Estimated by a model fitted to DFT

surrogate r²SCAN+rVV10 predicts that a ScPd<sub>3</sub>(111)/TaSi<sub>2</sub>(0001) stack has a work of separation of 3.93 J/m².
surrogate r²SCAN+rVV10 gives a Ti<sub>3</sub>O(0001)/CoB(001) stack a work of separation of 6.46 J/m².
surrogate r²SCAN+rVV10 gives Cu(001)/N-terminated TaN(11−21) (ε-TaN type) (remark: this method has passed no lab check, and failed one on pairs that react) a work of separation of 2.46 J/m².
surrogate r²SCAN+rVV10 predicts that a ScGe<sub>2</sub>(010)/BaCO<sub>3</sub>(001) stack (remark: this method failed a lab check: work of separation) has a work of separation of 0.68 J/m².
surrogate r²SCAN+rVV10 predicts that I4/mmm ZrH2(101) on Pm-3m Ti3AlC(111) has a work of separation of 3.33 J/m².
surrogate r²SCAN+rVV10 gives Pb(111)/anti-CdI2-structured Nb<sub>2</sub>C(01−11) (remark: this method has passed no lab check, and failed one on pairs that react) a work of separation of 1.9 J/m².
surrogate r²SCAN+rVV10 gives a Pb(100)/Cu<sub>15</sub>Si<sub>4</sub>(100) stack a work of separation of 1.7 J/m².
surrogate r²SCAN+rVV10 gives Im-3m W(110) on Pnnm FeP2(101) (remark: this method failed a lab check: work of separation) a work of separation of 4.43 J/m².
surrogate r²SCAN+rVV10 predicts that a BaI<sub>2</sub>(001)/BaSi<sub>2</sub>O<sub>5</sub>(100) stack has a work of separation of 0.4 J/m².
surrogate r²SCAN+rVV10 predicts that a TiRe(100)/LaCd(110) stack has a work of separation of 3.3 J/m².
surrogate r²SCAN+rVV10 predicts that P63/mcm Hf5Al3N(10-10) on Fm-3m BaO(100) (remark: this method failed a lab check: work of separation) has a work of separation of 1.27 J/m².
surrogate r²SCAN+rVV10 predicts that Fm-3m K2PdCl6(110) on P-4m2 AlInP2(112) [zincblende (110)] has a work of separation of 0.64 J/m².